Estimates from a network trained on simulations for known or invented materials.

ML-r²SCAN run on orthorhombic SmMo2W10 [Immm] finished: B0 = 257 GPa
ML-r2SCAN+rVV10 run on Fm-3m CsF(110) on Cm AlGa3N4(010) [wurtzite (11-20)] (remark: this method failed a lab check) finished: interfacial work of separation = 0.88 J/m²
ML-r²SCAN run on triclinic Nb3Sn2P2RuO17 [P-1] finished: CBM effective mass = 6.7 m0
ML-r²SCAN run on Zn in Au at 400 K finished: ΔG_seg (bulk → GB) = -0.18 eV
ML-r2SCAN with HSE06's shift run on melt-quenched amorphous Al0.81Hf0.19 (remark: a learned potential made the glass; this method failed a lab check) finished: predicted Tauc-plot optical bandgap = 2.50 eV
ML-r2SCAN+rVV10 run on glassy Si0.48Ti0.42Nb0.1O2.05 (remark: a learned potential made the glass) finished: ΔEf = -3.06 eV per atom
ML-r²SCAN run on tetragonal Ti2V2Mn [I4/mmm] finished: Drude plasma frequency = 3.57 eV
ML-HSE06 with spin–orbit coupling run on interface of Si with Ga0.5625In0.4375P, (001) orientation, at the in-plane lattice constant of Si0.1875Ge0.8125 (remark: this method failed a lab check) finished: band offset VBM(Si) − VBM(In0.4375Ga0.5625P) = 0.26 eV
ML-HSE06 with spin–orbit coupling run on interface of Ga0.5625In0.4375As with In0.125Ga0.875As0.5625Sb0.4375, (001) orientation, at the in-plane lattice constant of GaAs (remark: this method failed a lab check) finished: band offset VBM(In0.4375Ga0.5625As) − VBM(In0.125Ga0.875As0.5625Sb0.4375) = -0.49 eV
ML-r2SCAN+rVV10 run on Ta2NbCu9Te12 [P-31m], at 300 K finished: κ_lat without phonon-isotope scattering = 2.29 W/m-K
ML-r²SCAN run on W3Os–a-HfO2 interface (remark: a learned potential made the glass; this method failed a lab check) finished: gate electrode EWF = 3.97 eV
ML-r²SCAN run on Zn3Ir on amorphous HfO2 (remark: a learned potential made the glass; this method failed a lab check) finished: gate electrode EWF = 3.77 eV
ML-r²SCAN run on rhombohedral Ca3Mg16NbAg2Sb5 [R3m] finished: predicted band gap Eg = 0.00 eV
ML-DD-RSH-CAM run on tetragonal AgCuCdSiSe4 [I-4], bromine atom occupying a selenium lattice site (BrSe) (remark: further charges may be stable) finished: (+/0) defect level above the top of the valence band = 1.78 eV
ML-r²SCAN run on orthorhombic BaU2Al4O13 [Pnma] finished: ΔHf = -3.35 eV per atom
ML-r²SCAN run on monoclinic TaO(PO4) [C2/c], (110) surface plane, from the bulk band edges finished: ionisation energy = 9.90 eV